Machine-learning estimates for materials that may not exist

With ML-DD-RSH-CAM, we obtain for a carbon-on-manganese antisite defect in MnH3C7O3 (P-1) (remark: further charges may be stable) an acceptor ionization energy (0/-) of 4.2 eV.

Calculations on Y2TaAg (Pmmm) with ML-r2SCAN meta-GGA yield an ω_p of 3.6 eV.

With ML-r2SCAN meta-GGA, we obtain for Ba8NiPd2 (C2/m) a compression modulus of 11 GPa.

With ML-r2SCAN with HSE06's shift, we obtain for a-SiHfBOxNy (Si:Hf:B = 53:41:6, O:N = 49:51) (remark: a learned potential made the glass; this method failed a lab check) a predicted optical band gap E_g from the Tauc plot of 3.9 eV.

With ML-r2SCAN meta-GGA, we obtain for CaP3Pd2Pt2 (P6_3/mmc) an ω_p of 4.3 eV.

Calculations on RbLiO (Cmce) with ML-r2SCAN meta-GGA yield a hole effective mass m_h* of 5 m0.

Calculations on a nickel substitutional on zinc in CuZn2AlTe4 (I-42m) with ML-DD-RSH-CAM (remark: further charges may be stable) yield an acceptor ionization energy (0/-) of 1.5 eV.

With ML-r2SCAN+rVV10, we obtain for the (101) surface of Y6Mg5Al4Te20 (Pca21) a valence band maximum below the vacuum level of 5.1 eV.